Formula & Space group & System & Method & Remark & Result \\
\hline
InCuGeSe$_4$ & I$\bar{4}$ & $\mathrm{Zn_{In}}$ defect & ML-r2SCAN+rVV10 with HSE06 band edges & further charges may be stable & charge-state transition level (0/-) referenced to the VBM 0.08 eV \\
a-Hf$_{62}$B$_{21}$Co$_8$Ni$_9$ & - & - & ML-r²SCAN & a learned potential made the glass & ρ 12.69 g/cm3 \\
Ti$_3$Se$_4$ & P6$_3$/m & - & ML-r2SCAN+rVV10 & - & compression modulus 63 GPa \\
CaSiN$_2$ & Pmc2$_1$ & (010) face & ML-r²SCAN & - & ionization potential 2.52 eV \\
BaHf0.5Ge0.5O3/KNbO3 on LaScO3(001) & - & - & an ML model of a dielectric-dependent hybrid with spin–orbit coupling & this method failed a lab check & electron barrier from BaHf$_{0.5}$Ge$_{0.5}$O$_3$ into KNbO$_3$ -3.14 eV \\
W(110) on GeO2(0001) (quartz structure) & - & - & ML-r2SCAN+rVV10 with HSE06 band edges & - & barrier height Φ$_{Bn}$ 0.83 eV \\
Pd$_2$Ni$_2$Be$_4$SeS$_6$O & Pm & - & ML-r²SCAN & - & shear elastic modulus 42.7 GPa \\
fcc Ag & - & dilute limit of Fe doping & ML-r²SCAN & - & ΔH$_{sol}$ (elemental solute reference) 1.23 eV \\